# Properties predicted by machine learning for real and hypothetical materials

| compound | symmetry | case | theory | remark | result |
|---|---|---|---|---|---|
| Ca5SeTe4 | No. 71 | - | ML-TASK | - | predicted band gap 2.8 eV |
| Pt6SiY | No. 123 | - | ML-DFT-r2SCAN | - | formation energy -0.8 eV/atom |
| RbTlReCl4F2 | R-3 | - | ML-DFT-r2SCAN | - | electronic permittivity by r2SCAN 3.2 |
| TiN(001)–BaWO4(101) interface | - | - | ML-r2SCAN+rVV10 | this method failed a lab check | work of separation 0.6 J/m² |
| AlP | No. 216 | Si_Al, at the chemical potential limit most favorable to the defect | ML-r2SCAN with HSE06 band edges | further charges may be stable | formation energy with Fermi level in mid gap -0.1 eV |
| Zn | Fm-3m | dilute Mn solute | ML-DFT-r2SCAN | - | heat of solution from its element 0.0 eV |
| Mg(0001)–LaInO3(100) interface | - | - | ML-r2SCAN+rVV10 with HSE06 band edges | - | electron barrier 0.7 eV |
| B2H30C28O11 | No. 14 | - | ML-r2SCAN+rVV10 | - | predicted band gap 2.9 eV |
| Ta16Mn20GaRu3 | P4/mmm | - | ML-DFT-r2SCAN | - | plasma frequency 2.9 eV |
| interface of In0.6875Ga0.3125As0.5Sb0.5 with AlAsSb (Sb fraction 0.5625), strained to InAs (001) | - | - | ML-HSE06 + spin-orbit coupling | this method failed a lab check | hole barrier from the first layer into the second 0.4 eV |
| amorphous Ta48Mg43Al9 oxide | - | - | ML-r2SCAN with HSE06's shift | a learned potential made the glass; this method failed a lab check | predicted Tauc gap 5.0 eV |
| C10H12IN3O6S | P21/m | - | ML-r2SCAN+rVV10 | - | formation energy -0.4 eV/atom |
| TeO2(110)/YSi(111) | - | - | ML-r2SCAN+rVV10 | this method failed a lab check | work of separation 2.3 J/m² |
| AgGeLaSn(010) slab | No. 47 | - | ML-DFT-r2SCAN | - | work function 4.1 eV |
| O6Sb2Zn | No. 136 | H_i | ML-DFT-HSE06 | further charges may be stable | transition level above valence band (+1/0) 2.8 eV |
| CsNiAsO4 | R-3 | - | ML-r2SCAN+U | - | formation energy -1.7 eV/atom |
| Ga2NiSb3 | No. 160 | - | ML-r2SCAN+rVV10 | - | plasma frequency 4.1 eV |
| Ni3Bi gate on a-ZrO2, with 2 interfacial O atoms per nm² | - | - | ML-DFT-r2SCAN | a learned potential made the glass; this method failed a lab check | effective work function 4.5 eV |
| Ca2AgN | P-1 | - | ML-DFT-r2SCAN | - | mean linear thermal expansion at 300 K 16 ppm/K |
| Mn2ScO6 | P-31m | neutral O vacancy, O-rich | ML-DFT-r2SCAN | - | formation energy 0.7 eV |
| LiBr(100)/In2Se3(10-10) stack | - | - | ML-r2SCAN+rVV10 with HSE06 band edges | - | valence offset (film less substrate) -1.3 eV |
| Ga4Mg7(0001) slab | No. 187 | - | ML-DFT-r2SCAN | - | surface energy 0.7 J/m2 |
| GaAs0.6875P0.3125/In0.25Al0.75As on Zn0.375Cd0.625Se(001) | - | - | ML-HSE06 + spin-orbit coupling | this method failed a lab check | electron barrier from the first layer into the second 0.4 eV |
| amorphous Hf0.42Zr0.37Si0.11Ti0.1O2 | - | - | ML-DFT-r2SCAN | a learned potential made the glass | static dielectric constant 19 |